Estimated by a model fitted to DFT

According to estimated r2SCAN+rVV10, the iridium oxide (100)–rhenium(0001) interface (remark: this method has passed no lab check, and failed one on pairs that react) has a work of separation of 3.8 J/m².
According to estimated r2SCAN+rVV10, tetragonal zirconia(001) on tetragonal BaZrN$_2$(001) has a work of separation of 0.7 J/m².
At the estimated r2SCAN+rVV10 level, tetragonal platinum(II) sulfide (100) on cubic rubidium hexachloroplatinate (111) shows a work of separation of 0.7 J/m².
According to estimated r2SCAN+rVV10, trigonal silver subfluoride (10$\bar{1}$0) on orthorhombic Sr$_3$Sn$_2$O$_7$(100) (remark: this method failed a lab check: work of separation) has a work of separation of 1.2 J/m².
At the estimated r2SCAN+rVV10 level, hexagonal samarium(0001) on trigonal Sb$_2$Te(0001) shows a work of separation of 1.9 J/m².
At the estimated r2SCAN+rVV10 level, P63/mmc Tc(0001) on Cmcm TiSi2(010) shows a work of separation of 4.6 J/m².
At the estimated r2SCAN+rVV10 level, marcasite-type copper diselenide (010) on ferroelectric orthorhombic hafnium oxide (210) (remark: this method failed a lab check: work of separation) shows a work of separation of 0.7 J/m².
According to estimated r2SCAN+rVV10, the ZrO2-terminated barium zirconate (001)–CuZn(110) interface (remark: this method failed a lab check: a work of adhesion's change between two substrates) has a work of separation of 1 J/m².
At the estimated r2SCAN+rVV10 level, the TiSi-terminated pentatitanium trisilicide (10$\bar{1}$1)–rhenium(0001) interface (remark: this method has passed no lab check, and failed one on pairs that react) shows a work of separation of 4 J/m².
At the estimated r2SCAN+rVV10 level, fcc gold(111) on trigonal Ti$_3$O(10$\bar{1}$1) shows a work of separation of 4.2 J/m².
According to estimated r2SCAN+rVV10, A15 Nb$_3$Te(111) on rhombohedral La$_2$GeI$_2$(0001) (remark: this method failed a lab check: work of separation) has a work of separation of 0.9 J/m².
According to estimated r2SCAN+rVV10, fcc gold(100) on cubic MgRh$_2$O$_4$(110) (remark: this method failed a lab check: work of separation) has a work of separation of 2 J/m².
At the estimated r2SCAN+rVV10 level, the zirconium carbide (001)–osmium(0001) interface (remark: this method has passed no lab check, and failed one on pairs that react) shows a work of separation of 3.4 J/m².
According to estimated r2SCAN+rVV10, rhombohedral diyttrium carbide (0001) on trigonal InSiTe$_3$(0001) (remark: this method failed a lab check: work of separation) has a work of separation of 1.9 J/m².
At the estimated r2SCAN+rVV10 level, Pm-3m SrHg(110) on I41/amd Mo2N(001) shows a work of separation of 1.8 J/m².
At the estimated r2SCAN+rVV10 level, orthorhombic strontium pyroniobate (010) on orthorhombic antimony selenide (101) shows a work of separation of 0.2 J/m².
At the estimated r2SCAN+rVV10 level, orthorhombic yttrium monosilicide (010) on monoclinic tantalum diarsenide (20$\bar{1}$) shows a work of separation of 2.3 J/m².
At the estimated r2SCAN+rVV10 level, cubic barium zirconate (100) on orthorhombic palladium diselenide (001) shows a work of separation of 0.7 J/m².
According to estimated r2SCAN+rVV10, fcc platinum(111) on cubic ZrRu(110) has a work of separation of 4.8 J/m².
According to estimated r2SCAN+rVV10, Fm-3m Au(111) on I4/mmm Dy2O2Te(103) (remark: this method failed a lab check: work of separation) has a work of separation of 1 J/m².
At the estimated r2SCAN+rVV10 level, hexagonal chromium aluminum carbide (0001) on tetragonal diiron boride (101) shows a work of separation of 5.2 J/m².
According to estimated r2SCAN+rVV10, the dimolybdenum carbide (110)–rhodium(001) interface (remark: this method has passed no lab check, and failed one on pairs that react) has a work of separation of 5 J/m².
According to estimated r2SCAN+rVV10, bcc tantalum(100) on monoclinic niobium diantimonide (10$\bar{1}$) has a work of separation of 2.8 J/m².
According to estimated r2SCAN+rVV10, trigonal thulium oxysulfide (0001) on orthorhombic disilicon dinitride oxide (010) has a work of separation of 2.3 J/m².